Rough figures, taken from calculations and perturbed at random

The Mg–N complex (Mg_Hf–N_O) in polar orthorhombic HfO2 (space group Pca2_1) was studied in approximate HSE (remark: the host may rearrange around Mg_Hf(0)), where its binding energy of the complex for Mg_Hf[0] + N_O[3+] → (Mg_Hf–N_O)[3+] (positive means attraction) equals 3.26 eV.